crystal & space group & system & method & remark & E(0/-1) - E$_{VBM}$ [eV] \\
\hline
Pt2 S3 Se1 & Pm & sulfur monovacancy & ML-HSE & further charges may be stable & 1.00 \\
C$_{13}$H$_{14}$O$_{6}$ & P$\bar{1}$ & substitutional nitrogen on the oxygen site & ML-r2SCAN+rVV10 with HSE06 band edges & further charges may be stable & 2.31 \\
SnV$_{2}$O$_{7}$ (tin vanadium oxide) & P6$_{3}$/m & substitutional nitrogen on the oxygen site & ML-HSE & further charges may be stable & 2.25 \\
CsScSn$_{2}$F$_{8}$ (cesium scandium tin fluoride) & P$\bar{1}$ & fluorine monovacancy & ML-DD-RSH-CAM & further charges may be stable & 4.95 \\
O3 Rb2 Se1 & P321 & interstitial selenium & ML-r2SCAN with HSE06 band edges & further charges may be stable & 3.59 \\
indium vanadate & P2/c & substitutional tungsten on the vanadium site & ML-HSE & further charges may be stable & 3.15 \\
H1 Si1 & Cmc2$_{1}$ & substitutional carbon on the hydrogen site & ML-HSE & further charges may be stable & 1.32 \\
AgCdInSe$_{3}$ (silver cadmium indium selenide) & Cm & substitutional scandium on the indium site & ML-DD-RSH-CAM & further charges may be stable & 1.46 \\
Mg$_{2}$TaN$_{3}$ (magnesium tantalum nitride) & C2/m & substitutional carbon on the nitrogen site & ML-HSE & further charges may be stable & 0.33 \\
CuScO2 & R-3m & interstitial H & ML-r2SCAN with HSE06 band edges & further charges may be stable & 2.08 \\
silver gallium telluride & I$\bar{4}$2d & substitutional chromium on the gallium site & ML-HSE & further charges may be stable & 0.39 \\
B1 Rb1 Se3 & P2$_{1}$/c & substitutional phosphorus on the selenium site & ML-HSE & further charges may be stable & 0.91 \\